Estimates from a network trained on simulations for possibly hypothetical materials (not first-principles results):

KFeTe2 (Fd-3m)
functional: ML-r2SCAN+rVV10
lead of parallel spins over the best other order: -325 meV per magnetic atom

Ta2WSi6 (C222)
functional: ML-r²SCAN
longitudinal sound speed: 6.70 km/s

β-NiUO4
functional: ML-r2SCAN+U and HSE06
electronic polarisability: 10.1 Å³ per formula unit

Be16Si16BiAs15Cd16 (P1)
functional: ML-r2SCANh
estimated band gap with spin-orbit coupling: 1.24 eV

ThFeIr2 (P4/mmm)
functional: ML-r²SCAN
permittivity at 633 nm (ε1): 3.8

Pb4SnO6 (Cc)
functional: ML-r²SCAN
elastic constant (C66): 19.3 GPa

Pb6SmO7Cl (C2/m)
functional: ML-r2SCAN+rVV10 shifted to the HSE06 gap
Abbe number: 13.4

non-crystalline Mg37.7Ga5.1Ge2.3P1.4O53.5
functional: ML-r2SCAN+rVV10
remark: a learned potential made the glass
mean coordination of the cations: 4.69